W2CoCdSc2Zr (space group Cm, no. 8) / ML-GGA-PBEsol / bulk elastic modulus 127 GPa